Estimates from a network trained on simulations for materials that may not exist (not first-principles results).

Calculations on BiIrO3 (#62) with ML-r2SCAN yield an effective hole mass along the crystallographic c axis of 1.66 m0.

With ML-r2SCAN, we obtain for Be2GeON2 (P-4m2) an effective hole mass along the crystallographic c axis of 2.65 m0.

With ML-r2SCAN+rVV10, we obtain for Hg2ZnSe3 (Imm2) an effective hole mass along the crystallographic c axis of 0.71 m0.

With ML-r2SCAN+rVV10, we obtain for Cs3Mg2CdI9 (#164) an effective hole mass along the crystallographic c axis of 2.05 m0.

With ML-r2SCAN, we obtain for AgRhS2 (R3m) an effective hole mass along the crystallographic c axis of 1.29 m0.

With ML-r2SCAN, we obtain for Ba5Re3O15I (P63cm) an effective hole mass along the crystallographic c axis of 14.6 m0.

Calculations on TaSbO5 (#85) with ML-r2SCAN yield an effective hole mass along the crystallographic c axis of 2.76 m0.

Calculations on Sr3SnI2 (#70) with ML-r2SCAN+rVV10 yield an effective hole mass along the crystallographic c axis of 2.48 m0.

Calculations on Rb2Ce2Te5 (#64) with ML-r2SCAN+rVV10 yield an effective hole mass along the crystallographic c axis of 1.40 m0.

Calculations on Mn7VGa4O18 (#44) with ML-r2SCAN+U yield an effective hole mass along the crystallographic c axis of 6.9 m0.

With ML-r2SCAN, we obtain for LiHoSe2 (#62) an effective hole mass along the crystallographic c axis of 1.09 m0.

Calculations on MgTiSc(VO4)3 (#161) with ML-r2SCAN+U yield an effective hole mass along the crystallographic c axis of 4.8 m0.

Calculations on InSnTaO6 (#102) with ML-r2SCAN yield an effective hole mass along the crystallographic c axis of 2.25 m0.

Calculations on CdB10H16C7N6Cl2 (P21) with ML-r2SCAN+rVV10 yield an effective hole mass along the crystallographic c axis of 3.6 m0.

With ML-r2SCAN, we obtain for Bi3InSe6 (#58) an effective hole mass along the crystallographic c axis of 0.92 m0.

With ML-r2SCAN, we obtain for Li8Ta3Ag3W3O24 (#1) an effective hole mass along the crystallographic c axis of 6.1 m0.

Calculations on FrRb2NaBr4 (#63) with ML-r2SCAN+rVV10 yield an effective hole mass along the crystallographic c axis of 5.1 m0.

Calculations on Sr3Li6Hf3Al2S15 (#6) with ML-r2SCAN+rVV10 yield an effective hole mass along the crystallographic c axis of 2.69 m0.

Calculations on SrCeO2Br (#63) with ML-r2SCAN+U yield an effective hole mass along the crystallographic c axis of 29.6 m0.

With ML-r2SCAN, we obtain for KInCr2O8 (#148) an effective hole mass along the crystallographic c axis of 11.5 m0.

Calculations on PdCrZr(PO4)3 (#161) with ML-r2SCAN+U yield an effective hole mass along the crystallographic c axis of 7.8 m0.

Calculations on B10H18P2In (#15) with ML-r2SCAN+rVV10 yield an effective hole mass along the crystallographic c axis of 4.0 m0.

Calculations on RbDyMgHg2Se5 (P-4) with ML-r2SCAN yield an effective hole mass along the crystallographic c axis of 2.13 m0.

Calculations on WMoN4 (P212121) with ML-r2SCAN yield an effective hole mass along the crystallographic c axis of 1.19 m0.

With ML-r2SCAN, we obtain for NaAg2TaS4 (I-42m) an effective hole mass along the crystallographic c axis of 1.14 m0.

Calculations on HgOsF6 (#148) with ML-r2SCAN+U yield an effective hole mass along the crystallographic c axis of 4.8 m0.

Calculations on RbNa2Au3Se2 (#166) with ML-r2SCAN+rVV10 yield an effective hole mass along the crystallographic c axis of 0.87 m0.

Calculations on UIn2Te6 (#15) with ML-r2SCAN+rVV10 yield an effective hole mass along the crystallographic c axis of 1.51 m0.

With ML-r2SCAN+rVV10, we obtain for BaZrSn3Ge3Se12 (#4) an effective hole mass along the crystallographic c axis of 1.53 m0.

Calculations on La2CuTiO6 (#11) with ML-r2SCAN yield an effective hole mass along the crystallographic c axis of 1.14 m0.

Calculations on K6Zn3WO9 (Pbam) with ML-r2SCAN yield an effective hole mass along the crystallographic c axis of 8.3 m0.

Calculations on CsAg4HPtF16 (#5) with ML-r2SCAN yield an effective hole mass along the crystallographic c axis of 9.4 m0.